Rough figures, taken from calculations and perturbed at random.

The approximate r2SCAN+rVV10 value of the separation work for the orthorhombic AlInN2(010) [wurtzite (10-10)]/cubic LaN(100) interface is about 1.6 J m⁻².
According to approximate r2SCAN+rVV10, the separation work for the tetragonal TiAl(110)/cubic NaF(100) interface (remark: this method failed a lab check: work of separation) equals about 0.51 J m⁻².
Approximate r2SCAN+rVV10 predicts the separation work for the rock-salt NaH(100)/orthorhombic AlGaN2(100) [wurtzite (11-20)] interface to be about 0.81 J m⁻².
Result for the half-Heusler VFeSb(110)/orthorhombic LiB3O5(100) interface, approximate r2SCAN+rVV10 level, separation work: about 0.94 J m⁻².
Modelling the γ′-Cu3Al(100)/trigonal TiS2(0001) interface (remark: this method failed a lab check: work of separation) with approximate r2SCAN+rVV10, one finds that the separation work is 1.35 J m⁻².
For R32 Ni3S2(01-12) on R-3m Bi2Se3(0001) (remark: this method failed a lab check: work of separation), approximate r2SCAN+rVV10 gives the separation work as about 1.49 J m⁻².
Applied to F-43m BeS(110) on F-43m InAs(110), approximate r2SCAN+rVV10 gives the separation work as 0.1 J m⁻².
The value we adopt for the approximate r2SCAN+rVV10 separation work of Pnma Mg2SiO4(010) on Fm-3m YN(100) is 0.81 J m⁻².
Property: separation work; system: Pmc21 InGaN2(010) [wurtzite (10-10)] on Pnma SrGd2O4(101); approximate r2SCAN+rVV10 value: 1.20 J m⁻².
Next is P-3m1 La2O3(0001) on P42/mmc PtS(101), where approximate r2SCAN+rVV10 puts the separation work at about 1.86 J m⁻².
